Compound  Symmetry  System  Method  Remark  Result
Ag2MgZn3Ga2S8  P1  Ga vacancy  ML-r2SCAN with HSE06 band edges  further charges may be stable  (0/−) thermodynamic transition level above the valence band edge 1.20 eV
tetragonal TaAg6AsO8  P-4m2, #115  at 300 K  ML-r2SCAN+rVV10  -  isotopically pure lattice thermal conductivity 0.87 W/m·K